Sr3Ca3Y4Sn6O26 (I-42m), Sn on Sr's site, in the growth that favours it most | ML-r²SCAN with HSE06 band edges (remark: further charges may be stable) | formation energy (EF = Eg/2): 1.05 eV
Be2ZnSiTe3S (Cm), F on S's site, in the growth that favours it most | ML-r²SCAN with HSE06 band edges (remark: further charges may be stable) | formation energy (EF = Eg/2): 2.22 eV
AgCuInGaTe4 (I-4), interstitial H | an ML model of the study of a defect (r²SCAN+rVV10, against HSE06's band edges) (remark: further charges may be stable) | ΔEf of the defect at midgap under optimal growth conditions for its formation: 1.88 eV
YbTaO4 (C2/c), Ti on Ta's site, in the growth that favours it most | ML-r²SCAN with HSE06 band edges (remark: further charges may be stable) | formation energy (EF = Eg/2): 0.23 eV
SnCu4P10 (R3m, no. 160), point defect N_P, at the defect's most favorable μ limit | ML-r²SCAN with HSE06 band edges (remark: further charges may be stable) | formation energy (EF = Eg/2): 1.63 eV
AcHo3O6 (R-3, no. 148), point defect Ho_Ac, at the defect's most favorable μ limit | ML-r²SCAN with HSE06 band edges (remark: further charges may be stable) | formation energy (EF = Eg/2): -0.07 eV
Mg4BeCd2Hg2Te3Se6 (I-4c2), interstitial H | an ML model of the study of a defect (r²SCAN, against HSE06's band edges) (remark: further charges may be stable) | ΔEf of the defect at midgap under optimal growth conditions for its formation: 1.48 eV
TlAlGeS3 (P21/m), Ce on Ge's site, in the growth that favours it most | ML-r²SCAN with HSE06 band edges (remark: further charges may be stable) | formation energy (EF = Eg/2): 2.59 eV
SnCdAg2Se3S (Cm, no. 8), point defect H_i | an ML model of the study of a defect (r²SCAN+rVV10, against HSE06's band edges) (remark: further charges may be stable) | ΔEf of the defect at midgap under optimal growth conditions for its formation: 1.11 eV
BeHgS2 (Pna21, no. 33), point defect Al_Be, at the defect's most favorable μ limit | ML-r²SCAN with HSE06 band edges (remark: further charges may be stable) | formation energy (EF = Eg/2): -0.14 eV
enargite Cu3AsS4, point defect Zn_Cu, at the defect's most favorable μ limit | ML-r²SCAN with HSE06 band edges (remark: further charges may be stable) | formation energy (EF = Eg/2): 0.73 eV
ordered Mg0.5Hg0.25Zn0.25S (I-42m, no. 121), point defect Y_Hg, at the defect's most favorable μ limit | ML-r²SCAN with HSE06 band edges (remark: further charges may be stable) | formation energy (EF = Eg/2): 0.90 eV
Ca2Nb2Se7 (C2/m), Mn on Nb's site, in the growth that favours it most | ML-r²SCAN with HSE06 band edges (remark: further charges may be stable) | formation energy (EF = Eg/2): 0.99 eV
Tm2BaTe4 (Pnma, no. 62), point defect H_i | an ML model of the study of a defect (r²SCAN, against HSE06's band edges) (remark: further charges may be stable) | ΔEf of the defect at midgap under optimal growth conditions for its formation: 1.80 eV
Na2Se2 (P-62m, no. 189), point defect Va_Se, at the defect's most favorable μ limit | ML-r²SCAN+rVV10 with HSE06 band edges (remark: further charges may be stable) | formation energy (EF = Eg/2): 0.27 eV
Cs2BaPbF6 (P21/c), F vacancy, in the growth that favours it most | ML-r²SCAN with HSE06 band edges (remark: further charges may be stable) | formation energy (EF = Eg/2): 0.54 eV
LaTlTe2 (P-1, no. 2), point defect Pb_Tl, at the defect's most favorable μ limit | ML-r²SCAN+rVV10 with HSE06 band edges (remark: further charges may be stable) | formation energy (EF = Eg/2): 0.38 eV
MgGa2SiN4 (I-42m), As on Si's site, in the growth that favours it most | ML-r²SCAN with HSE06 band edges (remark: further charges may be stable) | formation energy (EF = Eg/2): 1.42 eV
BaZn2Sb2O8 (P21/c, no. 14), point defect Ba_i, at the defect's most favorable μ limit | ML-r²SCAN with HSE06 band edges (remark: further charges may be stable) | formation energy (EF = Eg/2): 0.78 eV
Sr2Sn (Pnma), La on Sr's site, in the growth that favours it most | ML-r²SCAN with HSE06 band edges (remark: further charges may be stable) | formation energy (EF = Eg/2): -0.07 eV
CeO2 (Fm-3m, no. 225), point defect Sr_Ce, at the defect's most favorable μ limit | ML-r²SCAN with HSE06 band edges (remark: further charges may be stable) | formation energy (EF = Eg/2): 1.84 eV
Cu2SiSe3 (Cc, no. 9), point defect H_i | an ML model of the study of a defect (r²SCAN+rVV10, against HSE06's band edges) (remark: further charges may be stable) | ΔEf of the defect at midgap under optimal growth conditions for its formation: 1.36 eV
Bi2OS2 (P4/nmm), Li on Bi's site, in the growth that favours it most | ML-r²SCAN+rVV10 with HSE06 band edges (remark: further charges may be stable) | formation energy (EF = Eg/2): 0.98 eV
PdSeS (P21/c), interstitial H | an ML model of the study of a defect (r²SCAN+rVV10, against HSE06's band edges) (remark: further charges may be stable) | ΔEf of the defect at midgap under optimal growth conditions for its formation: 1.42 eV
Al4C2SeO (P-3, no. 147), point defect Va_Se, at the defect's most favorable μ limit | ML-r²SCAN with HSE06 band edges (remark: further charges may be stable) | formation energy (EF = Eg/2): 1.81 eV
Ba2TaN3 (Cmce), interstitial Ba, in the growth that favours it most | ML-r²SCAN with HSE06 band edges (remark: further charges may be stable) | formation energy (EF = Eg/2): 2.02 eV
ordered CdGe0.5Si0.5As2 (I-4, no. 82), point defect Au_Cd, at the defect's most favorable μ limit | ML-r²SCAN+rVV10 with HSE06 band edges (remark: further charges may be stable) | formation energy (EF = Eg/2): 0.79 eV
Sr3PdAs2 (Pnma), interstitial F | an ML model of the study of a defect (r²SCAN+rVV10, against HSE06's band edges) (remark: further charges may be stable) | ΔEf of the defect at midgap under optimal growth conditions for its formation: 0.76 eV
MgSiAsP (Cc), interstitial Ga, in the growth that favours it most | ML-r²SCAN with HSE06 band edges (remark: further charges may be stable) | formation energy (EF = Eg/2): 2.71 eV
ordered Ba0.25Sr0.75O (Cmmm, no. 65), point defect F_O, at the defect's most favorable μ limit | ML-r²SCAN with HSE06 band edges (remark: further charges may be stable) | formation energy (EF = Eg/2): -1.15 eV
LiGeSi3As4 (C2/m, no. 12), point defect Va_Li, at the defect's most favorable μ limit | ML-r²SCAN with HSE06 band edges (remark: further charges may be stable) | formation energy (EF = Eg/2): 0.51 eV
Cd2MgO3 (Imm2), Mg vacancy, in the growth that favours it most | ML-r²SCAN with HSE06 band edges (remark: further charges may be stable) | formation energy (EF = Eg/2): 4.51 eV